About these data: all values are estimated by a machine-learned model of the named method and are neither calculated nor measured. Some random noise has been added.

Density functional theory with ML-estimated HSE06 puts the pair binding strength (energy by which the neutral pair lies below its separate neutral constituents) for Y substituting for Si immediately neighbouring a single Si vacancy in α-quartz SiO2 at about 3.55 eV.
The predicted impurity-modified work of separation for the Sn(100)/Sc-ended aluminium diboride-type ScB2(0001) junction incorporating an amount of H equivalent to 1.00 ML (remark: not checked against measurements), using ML-estimated r2SCAN, is 0.80 J/m2.
The predicted segregation energy (final minus initial energy as the dopant leaves the semiconductor interior for the best interface site) for a single Nb interstitial in the interfacial region of PtGe2/Si(001) (remark: an idealized interface), using ML-estimated r2SCAN, is -2.0 eV.
We report the ML-estimated r2SCAN relaxed work of separation (cost per unit area of detaching the film, with the impurity on the more favourable face) for the Bi(0001)/Sc2O3(110) (bixbyite structure) boundary decorated with C at 3.7 atoms per nm² (remark: not checked against measurements) as 0.1 J/m².
With the ML-estimated HSE06 functional, the binding energy (separated minus paired, all defects neutral) for a defect pair in SnO2 with Sb at a site normally held by O next to the Cd-on-Sn substitution works out to 3.34 eV.
The ML-estimated HSE06 data give the association energy (energy released on pairing, with all species neutral) for the Sc_i defect with Zr occupying one Ga site as its nearest neighbour in GaN (P63mc) as 0.07 eV.
In the ML-estimated r2SCAN description of Mg on a host lattice site at the interface between amorphous Nb2O5 and Si(001) (remark: an idealized interface; a learned potential made the glass), the solute segregation energy (energy with the dopant at its preferred interface site less that with it in the semiconductor) is -3.0 eV.
The ML-estimated r2SCAN data give the segregation energy (final minus initial energy as the dopant leaves the semiconductor interior for the best interface site) for a single Au interstitial at the junction of VSi2 and Si(110) (remark: an idealized interface) as -2.4 eV.
